Surrogate-model predictions

## tetragonal CoSn2(110)/α-V3S(101) interface
estimated r2SCAN+rVV10 results
work of separation W_sep: 2.81 J/m2

## rhombohedral PdCoO2(0001)/cubic CdSe(110) interface
estimated r2SCAN+rVV10 results
remark: this method failed a lab check: work of separation
work of separation W_sep: 2.15 J/m2

## Ag(001) on YSi(111) (CrB structure)
estimated r2SCAN+rVV10 results
remark: this method has passed no lab check, and failed one on pairs that react
work of separation W_sep: 1.84 J/m2

## β-TeO3(01-12)/zinc-blende BN(100) interface
estimated r2SCAN+rVV10 results
work of separation W_sep: 4.47 J/m2